- Ge2OF2 [C2/m]: ML-DFT-HSE06 electronic permittivity 3.48
- HfSn3O8 [Cmmm, no. 65]: ML-DFT-r2SCAN electronic permittivity 4.16
- CsCr5S8 [C2/c, no. 15]: ML-r2SCAN and PBEsol+U electronic permittivity 10.4
- Y2TaNb2InO12 [Cmcm, no. 63]: ML-DFT-r2SCAN electronic permittivity by r2SCAN 4.92